Estimates for ideal, clean interfaces

{"formula": "Pm-3m Cu3Au(110)/I-43d Bi4Ge3O12(110)", "xc": "ML-estimated r2SCAN+rVV10", "remark": "this method failed a lab check: work of separation", "interface separation energy [J m⁻²]": 1.44}
{"formula": "I4/mmm MoSi2(001)/Fm-3m CaO(100)", "xc": "ML-estimated r2SCAN+rVV10", "remark": "this method failed a lab check: work of separation", "interface separation energy [J m⁻²]": 0.88}
{"formula": "Ga(010) on N-ended TaN(10−12) (tungsten carbide structure)", "xc": "ML-estimated r2SCAN+rVV10", "remark": "this method has passed no lab check, and failed one on pairs that react", "work of interfacial separation per unit area [J m⁻²]": 1.77}
{"formula": "R-3m Ti8C5(01-15)/P6_3/mmc WB2(0001)", "xc": "ML-estimated r2SCAN+rVV10", "interface separation energy [J m⁻²]": 4.4}
{"formula": "Fm-3m LaBi(100)/I4/m Nb4N5(001)", "xc": "ML-estimated r2SCAN+rVV10", "interface separation energy [J m⁻²]": 1.53}
{"formula": "R32 Ni3Se2(01-12) on Ama2 Sr2SnS4(100)", "xc": "ML-estimated r2SCAN+rVV10", "remark": "this method failed a lab check: work of separation", "interface separation energy [J m⁻²]": 0.48}
{"formula": "I4/mcm Mo5Si3(110)/Fm-3m Co2FeAl(110)", "xc": "ML-estimated r2SCAN+rVV10", "interface separation energy [J m⁻²]": 4.13}
{"formula": "Pm-3m TiIr3(100)/Fm-3m Al(110)", "xc": "ML-estimated r2SCAN+rVV10", "interface separation energy [J m⁻²]": 5.72}